Estimates for ideal, clean interfaces

Calculations on I-42d CdSiAs2(101) on F-43m ZnTe(100) with ML-predicted r2SCAN+rVV10 yield a work of separation of 0.5 J/m².
Calculations on Ni<sub>3</sub>Si(100) on hexagonal La(0001) with ML-predicted r2SCAN+rVV10 yield a work of separation of 3.6 J/m².
With ML-predicted r2SCAN+rVV10, we obtain for MnPd(110) on Hf<sub>2</sub>N<sub>2</sub>S(01-11) (remark: this method failed a lab check: work of separation) a work of separation of 1.6 J/m².
Calculations on CuSe<sub>2</sub>(101) on TiAlN<sub>2</sub>(001) [rock salt (100)] with ML-predicted r2SCAN+rVV10 yield a work of separation of 2 J/m².
Calculations on Ni<sub>3</sub>Sn<sub>4</sub>(20-1) on BaMg<sub>2</sub>Sb<sub>2</sub>(0001) with ML-predicted r2SCAN+rVV10 (remark: this method failed a lab check: work of separation) yield a work of separation of 1.3 J/m².
Calculations on ThTe(110) on ZrRh<sub>3</sub>(111) with ML-predicted r2SCAN+rVV10 yield a work of separation of 3.1 J/m².
Calculations on P4/mbm Mo3B2(110) on P6222 CrSi2(10-10) with ML-predicted r2SCAN+rVV10 (remark: this method failed a lab check: work of separation) yield a work of separation of 5.1 J/m².
With ML-predicted r2SCAN+rVV10, we obtain for ErAs(100) on Ni<sub>3</sub>P(110) a work of separation of 2 J/m².
Calculations on HoHg(100) on GaAs(110) with ML-predicted r2SCAN+rVV10 (remark: this method failed a lab check: work of separation) yield a work of separation of 2.2 J/m².
With ML-predicted r2SCAN+rVV10, we obtain for HfB<sub>2</sub>(11-20) on SrTiN<sub>2</sub>(001) (remark: this method failed a lab check: work of separation) a work of separation of 1.4 J/m².
Calculations on AlB<sub>2</sub>(0001) on LaSe(100) with ML-predicted r2SCAN+rVV10 yield a work of separation of 2.3 J/m².
Calculations on R32 Ni3S2(01-12) on P-43m Cu3NbSe4(110) with ML-predicted r2SCAN+rVV10 (remark: this method failed a lab check: work of separation) yield a work of separation of 1.3 J/m².